Calculated results with some random noise added

Task: estimate the approximate DFT-r2SCAN result for Zn migration by the vacancy mechanism in La2O3 [P-3m1] (hexagonal, on La's site, paired with a vacancy of La, charge -4) (remark: The guest and the vacancy have formal charges of one sign, so they may repel, and be kept together only by the definition).
Answer: energy barrier for migration within the (0 0 1) plane 1.18 eV

Q: What does approximate DFT-r2SCAN give for germanium hopping between interstitial positions in zinc-blende ZnS [F-43m] (neutral charge state)?
A: The migration energy (E_m) for three-dimensional transport is 0.92 eV.

Task: estimate the approximate DFT-r2SCAN result for Br migration by the interstitial mechanism in GaN [P63mc] (wurtzite, charge +1) (remark: In r2SCAN a form with the displaced host atom further from the guest, or the host further rearranged, lies up to 0.2 eV below the lowest compact form).
Answer: energy barrier for migration within the (0 0 1) plane 0.91 eV

Q: What does approximate DFT-r2SCAN give for chromium hopping between interstitial positions in zinc-blende ZnSe [F-43m] (1+ charge state, unpaired electrons: 5)?
A: The migration energy (E_m) for three-dimensional transport is 0.16 eV.

Q: What does approximate DFT-HSE06 give for zinc-vacancy-assisted migration of zinc-site copper in zinc-blende ZnTe [F-43m] (3- charge state) (remark: The guest and the vacancy have formal charges of one sign, so they may repel, and be kept together only by the definition)?
A: The migration energy (E_m) for three-dimensional transport is 1.1 eV.

Task: estimate the approximate DFT-r2SCAN result for H migration by the interstitial mechanism in Al2O3 [R-3c] (corundum, charge -1).
Answer: migration energy (E_m) for three-dimensional transport 1.1 eV

Task: estimate the approximate DFT-r2SCAN result for tin hopping between interstitial positions in polar orthorhombic HfO2 [Pca21] (4+ charge state) (remark: r2SCAN's barrier changed by +0.41 eV from the smaller supercell to the larger, so it may not be converged in the cell's size).
Answer: migration barrier height along [0 0 1] 2.6 eV

Q: What does approximate DFT-HSE06 give for Mg migration by the interstitial mechanism in SnO [P4/nmm] (tetragonal, charge +2) (remark: r2SCAN's barrier changed by +0.50 eV from the smaller supercell to the larger, so it may not be converged in the cell's size)?
A: The migration energy (E_m) for three-dimensional transport is 0.92 eV.

Q: What does approximate DFT-r2SCAN give for lithium hopping between interstitial positions in rutile TiO2 [P42/mnm] (1+ charge state) (remark: The lowest form's or the saddle's largest moves, in the smaller cell and then in HSE06, add up to over 0.8 Å, so HSE06's value is less sure)?
A: The migration barrier height along [0 0 1] is 0 eV.

Q: What does approximate DFT-r2SCAN give for bromine hopping between interstitial positions in zinc-blende CdTe [F-43m] (1- charge state)?
A: The migration energy (E_m) for three-dimensional transport is 0.72 eV.

Task: estimate the approximate DFT-r2SCAN result for Pd migration by the interstitial mechanism in BN [F-43m] (zinc-blende, charge +2, unpaired electrons: 2) (remark: If the spin changes on the way, to 0 unpaired electrons, the barrier in r2SCAN could be as low as 2.29 eV; In HSE06 the form with 0 unpaired electrons is 0.10 eV lower, and its own barrier is 2.36 eV).
Answer: migration energy (E_m) for three-dimensional transport 2.53 eV

Task: estimate the approximate DFT-HSE06 result for hydrogen hopping between interstitial positions in zircon-type HfSiO4 [I41/amd] (1+ charge state).
Answer: migration barrier height along [0 0 1] 0.3 eV

Task: estimate the approximate DFT-r2SCAN result for iridium-vacancy-assisted migration of iridium-site copper in fcc Ir [Fm-3m].
Answer: migration energy (E_m) for three-dimensional transport 2.43 eV